According to ML-r2SCAN meta-GGA, RhTc2Pt4 (C2/m) has a reflectance at 633 nm of 74 %.

At the ML-r2SCAN meta-GGA level, Fe3Ni24IrPd3 (P-1, #2) shows a reflectance at 633 nm of 69 %.

According to ML-r2SCAN meta-GGA, TaAu6Zn5 (Cmmm, #65) has a reflectance at 633 nm of 66 %.

At the ML-r2SCAN meta-GGA level, Re3FeIr2 (R3) shows a reflectance at 633 nm of 62 %.

According to ML-r2SCAN meta-GGA, Sc2Ni12P7 (P-6) has a reflectance at 633 nm of 49 %.

According to ML-r2SCAN meta-GGA, HoHfNi4 (F-43m, #216) has a reflectance at 633 nm of 69 %.

At the ML-r2SCAN meta-GGA level, PtAuB2 (Pmmn, #59) shows a reflectance at 633 nm of 47 %.

At the ML-r2SCAN meta-GGA level, YSc2Zn2Fe2Sn (P4/mmm, #123) shows a reflectance at 633 nm of 50 %.

At the ML-r2SCAN meta-GGA level, Pr3Zn2Ge2 (C2/m, #12) shows a reflectance at 633 nm of 47 %.

At the ML-r2SCAN meta-GGA level, Sc8Au2C3Sn3 (P-3m1, #164) shows a reflectance at 633 nm of 51 %.

At the ML-r2SCAN meta-GGA level, ZrRhPt (P63/mmc, #194) shows a reflectance at 633 nm of 53 %.

At the ML-r2SCAN meta-GGA level, Sr2Au3LaSn4 (P-4m2, #115) shows a reflectance at 633 nm of 53 %.